Estimates from a network trained on simulations for real and hypothetical materials (not calculations)

Q: What does ML-r2SCAN give for Ba1 K1 Mo1 O6 Sc1 (space group #186) (T = 300 K)?
A: The lattice contribution to thermal conductivity in the isotopically pure limit is 1.81 W/(m·K).

Q: What does ML-r2SCAN give for O12 Si3 Sr3 Y2 (space group #230) (T = 300 K)?
A: The lattice contribution to thermal conductivity in the isotopically pure limit is 4.0 W/(m·K).

Q: What does ML-r2SCAN+D4 give for Ce1 Ge9 Se18 Te4 (space group #173)?
A: The isotope-pure κ$_{ph}$ at T = 300 K, averaged over directions (BTE, r2SCAN) is 0.67 W/(m·K).

Q: What does ML-r2SCAN give for SrPdMoO6 (space group P312) (at 300 K)?
A: The lattice contribution to thermal conductivity in the isotopically pure limit is 4.1 W/(m·K).

Task: estimate the ML-r2SCAN+rVV10 result for As7 In4 K9 (space group #38) (temperature: 300).
Answer: isotope-pure κ$_{ph}$ at T = 300 K, averaged over directions (BTE, r2SCAN) 0.52 W/(m·K)

Q: What does ML-r2SCAN give for As2 Ba1 O5 Zn1 (space group #154) (T = 300 K)?
A: The lattice contribution to thermal conductivity in the isotopically pure limit is 1.60 W/(m·K).

Q: What does ML-r2SCAN+rVV10 give for Ca1 Ge2 Se4 Sn1 (space group #14) (temperature: 300)?
A: The isotope-pure κ$_{ph}$ at T = 300 K, averaged over directions (BTE, r2SCAN) is 1.17 W/(m·K).

Task: estimate the ML-r2SCAN result for CaPdIrO6 (space group P-31c) (at 300 K).
Answer: lattice contribution to thermal conductivity in the isotopically pure limit 10.4 W/(m·K)

Task: estimate the ML-r2SCAN+rVV10 result for Ga2 Se5 (space group #119) (T = 300 K).
Answer: lattice contribution to thermal conductivity in the isotopically pure limit 3.9 W/(m·K)

Task: estimate the ML-r2SCAN+rVV10 result for Er1 Ni1 Sb1 (space group #216) (T = 300 K).
Answer: lattice contribution to thermal conductivity in the isotopically pure limit 11.5 W/(m·K)

Task: estimate the ML-r2SCAN result for Y3AuO6 (space group P2/m) (at 300 K).
Answer: lattice contribution to thermal conductivity in the isotopically pure limit 6.5 W/(m·K)

Q: What does ML-r2SCAN give for YHf2Mg2Au3O12 (space group P21/c) (temperature: 300)?
A: The isotope-pure κ$_{ph}$ at T = 300 K, averaged over directions (BTE, r2SCAN) is 5.7 W/(m·K).